Surrogate-model predictions for known or invented materials (not calculations).

compound & symmetry & method & result \\
\hline
Lu2Sc3Ge5 & Ibam & ML-DFT (r2SCAN) & ε_2^inter(1 eV) 29 \\
La2InSn & Amm2 & ML-DFT (r2SCAN) & maximum plasma frequency 3.7 eV \\